Within ML-r2SCAN+D3, amorphous As22Ge11Se54Te13 (remark: a learned potential made the glass) is found to have an estimated electronic band gap ignoring tail states of 1.57 eV.
C8H7O2RbTe (space group P21/c) was studied in ML-r2SCAN+rVV10, where its electron band mass equals 3.5 m_0.
Fe2YbSi2 (space group I4/mmm) was studied in ML-r2SCAN, quasi-harmonic to first order, where its mean linear thermal expansion coefficient at 300 K from r2SCAN equals 9.8 ×10⁻⁶ K⁻¹.
Within ML-r2SCAN+U, the (001) MnPo2O6 surface (space group P21/c) (from the bulk band edges) is found to have an ionization potential (IP) of 6.52 eV.